# A fitted model's guesses for materials that may not exist (not simulated directly)

When a-Co0.59Ta0.24Au0.17 is calculated with ML-r²SCAN (remark: a learned potential made the glass), the mass density is 13.38 g/cc.
We ran ML-HSE06 + SOC on In0.9375Ga0.0625As0.5625P0.4375/Hg0.625Cd0.375S0.875Te0.125, (001) orientation, at the in-plane lattice constant of InP (remark: this method failed a lab check) and found that its ΔEc (Hg0.625Cd0.375S0.875Te0.125 relative to In0.9375Ga0.0625As0.5625P0.4375) is -0.51 eV.